Read every value below as a machine-learned estimate of what the stated method would give, not as a calculation or measurement. Some random noise has been added.

In estimated hybrid DFT (HSE06), the binding energy of the complex for neutral pair from neutral constituents (positive if bound) associated with a substitutional Mg impurity next to the Li interstitial in silicon (Si) is 1.67 eV.
The estimated hybrid DFT (HSE06) data give the pairing energy (neutral defects, positive = bound) for As on Si's site next to interstitial Pd in diamond cubic Si (Fd-3m) as 0.1 eV.
The estimated DFT (r2SCAN) result for the segregation energy (best interface site versus semiconductor bulk, negative values favour pile-up) of Bi on a host lattice site at the junction of a-SnO₂ and Si(001) (remark: an idealized interface; a learned potential made the glass) is -1.20 eV.
At the estimated hybrid DFT (HSE06) level, the association energy (neutral pair from neutral constituents, energy released on pairing) for the (P_{C} + Se_{C}) complex in diamond (carbon) is 0.42 eV.
The work of separation obtained with estimated DFT (r2SCAN) for an interface holding Zr at 1.14 monolayer coverage between La(111) and B-terminated ZrB₂(0001) (aluminium diboride structure) (remark: not checked against measurements) is 2.6 J m-2.
The estimated DFT (r2SCAN) value of the interfacial segregation energy for Mg substituting for Si at the junction of Ti₃Au and Si(001) (remark: an idealized interface) is -2.6 eV.
For the Pb(111)/B-terminated TaB₂(0001) (aluminium diboride structure) boundary decorated with 1.3e15 atoms/cm² of O (remark: not checked against measurements), estimated DFT (r2SCAN) gives the relaxed adhesion energy (work per area to split the interface, minimized over which surface keeps the impurity) as about 1.4 J m-2.
